Os$_3$IrS$_8$ (Immm, orthorhombic), paired Ir-on-Os and Os-on-Ir antisites, charge: 0
functional: ML-r2SCAN meta-GGA
site-exchange energy for two neighboring atoms: -0.05 eV

LaTe$_2$O$_5$Br (I4/mmm, tetragonal), paired Br-on-La and La-on-Br antisites, charge: 0
functional: ML-r2SCAN meta-GGA
site-exchange energy for two neighboring atoms: 6.93 eV

lanthanum borate (P2$_1$/m, monoclinic), paired B-on-La and La-on-B antisites, charge: 0
functional: ML-r2SCAN meta-GGA
site-exchange energy for two neighboring atoms: 6.35 eV

BiNb$_3$O$_9$ (P2$_1$/m, monoclinic), paired Bi-on-Nb and Nb-on-Bi antisites, charge: 0
functional: ML-r2SCAN meta-GGA
site-exchange energy for two neighboring atoms: 2.35 eV

Zr7SiN8 (Fm-3m), Si and Zr on each other's sites, charge: 0
functional: ML-r2SCAN meta-GGA
site-exchange energy for two neighboring atoms: 0.18 eV

Ba$_4$PtO$_6$ (R$\bar{3}$c, rhombohedral), paired Ba-on-Pt and Pt-on-Ba antisites, charge: 0
functional: ML-r2SCAN meta-GGA
site-exchange energy for two neighboring atoms: 4.20 eV

Na2Ir (I4/mcm), Na and Ir on each other's sites, charge: 0
functional: ML-r2SCAN meta-GGA
site-exchange energy for two neighboring atoms: 1.64 eV

yttrium pyrosilicate (Fd$\bar{3}$m, cubic), paired Y-on-Si and Si-on-Y antisites, charge: 0
functional: ML-r2SCAN meta-GGA
site-exchange energy for two neighboring atoms: 4.45 eV

Fr$_2$NaScI$_6$ (Fm$\bar{3}$m, cubic), paired Fr-on-Na and Na-on-Fr antisites, charge: 0
functional: ML-r2SCAN+rVV10
site-exchange energy for two neighboring atoms: 1.47 eV

ZrTi$_3$Te$_2$ (I4mm, tetragonal), paired Zr-on-Ti and Ti-on-Zr antisites, charge: 0
functional: ML-r2SCAN meta-GGA
site-exchange energy for two neighboring atoms: 0.16 eV

Hf$_3$Cu$_4$Ga$_2$ (P$\bar{6}$2m, hexagonal), paired Cu-on-Ga and Ga-on-Cu antisites, charge: 0
functional: ML-r2SCAN meta-GGA
site-exchange energy for two neighboring atoms: 0.63 eV

NaHoCd$_2$O$_4$ (Cmmm, orthorhombic), paired Cd-on-Ho and Ho-on-Cd antisites, charge: 0
functional: ML-r2SCAN meta-GGA
site-exchange energy for two neighboring atoms: 0.21 eV

AgHg$_2$AlS$_4$ (I$\bar{4}$, tetragonal), paired Ag-on-Hg and Hg-on-Ag antisites, charge: 0
functional: ML-r2SCAN meta-GGA
site-exchange energy for two neighboring atoms: 0.24 eV

PdTe2 (P-3m1), Pd and Te on each other's sites, charge: 0
functional: ML-r2SCAN+rVV10
site-exchange energy for two neighboring atoms: 1.78 eV

CuBe$_2$GaS$_4$ (Pmn2$_1$, orthorhombic), paired Cu-on-Be and Be-on-Cu antisites, charge: 0
functional: ML-r2SCAN meta-GGA
site-exchange energy for two neighboring atoms: 0.22 eV

CaYNi$_4$P$_4$ (P4/mmm, tetragonal), paired P-on-Ca and Ca-on-P antisites, charge: 0
functional: ML-r2SCAN+rVV10
site-exchange energy for two neighboring atoms: 5.06 eV

Pt$_2$CAs (P6$_3$/mmc, hexagonal), paired As-on-Pt and Pt-on-As antisites, charge: 0
functional: ML-r2SCAN meta-GGA
site-exchange energy for two neighboring atoms: 2.18 eV

BiSb3Se6 (P21/m), Bi and Sb on each other's sites, charge: 0
functional: ML-r2SCAN+rVV10
site-exchange energy for two neighboring atoms: -0.03 eV

MgTi$_2$Pd$_9$ (P4/mmm, tetragonal), paired Mg-on-Pd and Pd-on-Mg antisites, charge: 0
functional: ML-r2SCAN meta-GGA
site-exchange energy for two neighboring atoms: 0.58 eV

Sr$_2$MgCd$_2$SnGe$_4$O$_{14}$ (P23, cubic), paired Mg-on-Ge and Ge-on-Mg antisites, charge: 0
functional: ML-r2SCAN meta-GGA
site-exchange energy for two neighboring atoms: 1.23 eV

HgBe$_3$Te$_4$ (P$\bar{4}$m2, tetragonal), paired Be-on-Hg and Hg-on-Be antisites, charge: 0
functional: ML-r2SCAN+rVV10
site-exchange energy for two neighboring atoms: -0.10 eV

Ca10Ti9H4O26 (Pm), Ca and H on each other's sites, charge: 0
functional: ML-r2SCAN meta-GGA
site-exchange energy for two neighboring atoms: 1.97 eV

SrFCd (Pnma, orthorhombic), paired Cd-on-F and F-on-Cd antisites, charge: 0
functional: ML-r2SCAN meta-GGA
site-exchange energy for two neighboring atoms: 2.14 eV

Rb$_2$GeS$_3$ (C2/m, monoclinic), paired Rb-on-Ge and Ge-on-Rb antisites, charge: 0
functional: ML-r2SCAN+rVV10
site-exchange energy for two neighboring atoms: 3.33 eV